Surrogate-model predictions

Si in Fd-3m, Ba_int, q = +2, diamond-cubic | ML-predicted r2SCAN | migration energy: 1.6 eV
HfO2 in P21/c, Re_Hf with a neighbouring V_Hf in charge state -1, monoclinic | ML-estimated HSE06 | migration barrier: 3.5 eV
Sc2O3 in Ia-3, W migration by the interstitial mechanism, bixbyite, charge +2 | estimated HSE06 | migration barrier: 2.4 eV
fluorite-type CoSi2, Lu_Co + V_Co complex | ML-predicted r2SCAN | migration barrier: 2.7 eV
rock-salt TiC, As on C moving with a neighbouring V_C | ML-estimated r2SCAN | diffusion barrier: 4.48 eV
CaF2 in Fm-3m, Pd in interstitial configuration in the 0 charge state, fluorite-type | surrogate r2SCAN | migration barrier: 0.8 eV
hafnon, HfSiO4, mobile interstitial Cu in the 0 charge state | ML-predicted r2SCAN | kinetic barrier to long-range diffusion: 0.16 eV
SiC in F-43m, migration of interstitial Cr, 3C, charge 0 | surrogate HSE06 | migration energy: 3.23 eV
GeO2 in P3121, Fe(i) [+1], α-quartz | estimated r2SCAN | migration enthalpy: 0.15 eV
In2O3 in Ia-3, Lu on interstitial sites, q = +3, bixbyite | ML-predicted r2SCAN | hopping barrier for long-range diffusion: 1.89 eV